Surrogate-model predictions

- wurtzite GaN in P63mc, Cl on N's site next to interstitial Mn: estimated hybrid DFT (HSE06) (remark: shallow levels aren't counted) (1+/0) thermodynamic transition level above the valence band edge 2.87 eV